Learned estimates of DFT results for materials that may not exist (not simulated directly)

When a N_S center in Ag3NbSe2S2 (Cmm2) (in the growth that favours it most) is calculated with ML-r2SCAN+rVV10 with HSE06 band edges (remark: further charges may be stable), the midgap formation energy is 2.88 eV. We ran ML-r2SCAN+rVV10 with HSE06 band edges on Ca vacancy in Ca5La3Tc2Cl3F6 (P-1) (in the growth that favours it most) (remark: further charges may be stable) and found that its midgap formation energy is 1.22 eV.